Estimated by a model fitted to DFT

{"compound": "zircon (ZrSiO4)", "system": "Ni_Si-Na_Zr associate", "method": "surrogate HSE", "binding energy (neutral pair from neutral constituents, positive = bound) [eV]": 1.16}
{"compound": "hafnium zirconate (HfZrO4)", "space_group": "Pc, monoclinic", "system": "V_Hf-Re_Zr associate, compositionally ordered alloy", "method": "surrogate HSE", "binding energy (Re_Zr^3+ + V_Hf^- → (Re_Zr–V_Hf)^2+, positive = bound) [eV]": 0.89}
{"compound": "β-gallia", "system": "W_Ga-As_Ga associate", "method": "ML-estimated HSE", "binding energy (As_Ga^+ + W_Ga^+ → (As_Ga–W_Ga)^2+, positive = bound) [eV]": -0.12}
{"compound": "4H-carborundum", "system": "Cu_i-Be_i associate", "method": "surrogate HSE", "binding energy (Fermi level at the conduction band minimum, positive = bound) [eV]": 0.84}
{"compound": "α-gallium mononitride", "system": "Zr_Ga-Lu_Ga associate", "method": "surrogate HSE", "binding energy (Lu_Ga^0 + Zr_Ga^+ → (Lu_Ga–Zr_Ga)^+, positive = bound) [eV]": 0.06}
{"compound": "α-aluminium oxide", "space_group": "R-3c, rhombohedral", "system": "S_O-C_O associate", "method": "surrogate HSE", "binding energy (C_O^2+ + S_O^0 → (C_O–S_O)^2+, positive = bound) [eV]": 1.89}
{"compound": "diamond cubic Si", "space_group": "Fd-3m", "system": "interstitial Cr next to interstitial Ni", "method": "ML-estimated HSE", "binding energy (Cr_i^+ + Ni_i^0 → (Cr_i–Ni_i)^+, positive = bound) [eV]": 0.22}
{"compound": "zinc-blende GaAs", "space_group": "F-43m", "system": "N on As's site next to interstitial Ni", "method": "surrogate HSE", "binding energy (neutral pair from neutral constituents, positive = bound) [eV]": 0.29}
{"compound": "zinc-blende gallium monophosphide", "space_group": "F-43m, cubic", "system": "V_P-Y_Ga associate", "method": "ML-predicted HSE", "binding energy (Y_Ga^0 + V_P^3+ → (Y_Ga–V_P)^3+, positive = bound) [eV]": 0.58}
{"compound": "zinc telluride (ZnTe)", "space_group": "F-43m, cubic", "system": "C_i-Cl_Te associate", "method": "ML-predicted HSE", "binding energy (Cl_Te^+ + C_i^- → (Cl_Te–C_i)^0, positive = bound) [eV]": 1.29}
{"compound": "CuAu-I ordered InGaAs2", "space_group": "P-4m2, tetragonal", "system": "Zn_Ga-Ba_In associate, compositionally ordered alloy", "method": "ML-HSE", "binding energy (Ba_In^+ + Zn_Ga^- + h⁺ → (Ba_In–Zn_Ga)^+, positive = bound) [eV]": 0.37}
{"compound": "monoclinic HfO2", "space_group": "P21/c", "system": "P on O's site next to Y on Hf's site", "method": "estimated HSE", "binding energy (P_O^3+ + Y_Hf^- → (P_O–Y_Hf)^2+, positive = bound) [eV]": 1.01}
{"compound": "indium gallium zinc oxide (InGaZnO4)", "space_group": "P2/m, monoclinic", "system": "P_O-Ge_In associate, compositionally ordered alloy", "method": "ML-HSE", "binding energy (neutral pair from neutral constituents, positive = bound) [eV]": 1.73}
{"compound": "magnesium monoxide (MgO)", "space_group": "Fm-3m, cubic", "system": "Zn_Mg-N_O associate", "method": "estimated HSE", "binding energy (neutral pair from neutral constituents, positive = bound) [eV]": 0.43}
{"compound": "fluorite cerium(IV) oxide", "system": "C_i-Ga_O associate", "method": "estimated HSE", "binding energy (Ga_O^- + C_i^2+ → (Ga_O–C_i)^+, positive = bound) [eV]": 1.76}
{"compound": "α-quartz SiO2", "space_group": "P3221", "system": "interstitial Li next to interstitial Na", "method": "surrogate HSE", "binding energy (Fermi level at the conduction band minimum, positive = bound) [eV]": 0.17}
{"compound": "rhombohedral lanthanum aluminum oxide", "space_group": "R-3c, rhombohedral", "system": "K_i-Se_O associate", "method": "ML-estimated HSE", "binding energy (neutral pair from neutral constituents, positive = bound) [eV]": 0.19}
{"compound": "hexagonal La2O3", "space_group": "P-3m1", "system": "Se on O's site next to Sn on La's site", "method": "ML-estimated HSE", "binding energy (Se_O^4+ + Sn_La^+ → (Se_O–Sn_La)^5+, positive = bound) [eV]": 0.58}
{"compound": "w-aluminium nitride", "system": "Fe_i-Mn_Al associate", "method": "ML-estimated HSE", "binding energy (Mn_Al^0 + Fe_i^+ → (Mn_Al–Fe_i)^+, positive = bound) [eV]": 0.97}
{"compound": "cubic zinc(II) sulfide", "system": "Li_Zn-Fe_Zn associate", "method": "ML-predicted HSE", "binding energy (neutral pair from neutral constituents, positive = bound) [eV]": 1.1}
{"compound": "β-trisilicon tetranitride", "system": "Fe_i-Sc_Si associate", "method": "ML-estimated HSE", "binding energy (neutral pair from neutral constituents, positive = bound) [eV]": 3.67}
{"compound": "m-zirconium oxide", "system": "Y_Zr-Mg_Zr associate", "method": "ML-HSE", "binding energy (Mg_Zr^2- + Y_Zr^- → (Mg_Zr–Y_Zr)^3-, positive = bound) [eV]": -0.25}
{"compound": "zinc-blende gallium(III) antimonide", "system": "N_i-P_Ga associate", "method": "ML-estimated HSE", "binding energy (Fermi level at the valence band maximum, positive = bound) [eV]": 0.73}
{"compound": "2H-WSe2", "space_group": "P63/mmc", "system": "Zn on W's site next to interstitial Na", "method": "estimated HSE", "binding energy (Zn_W^4- + Na_i^+ → (Zn_W–Na_i)^3-, positive = bound) [eV]": 1.55}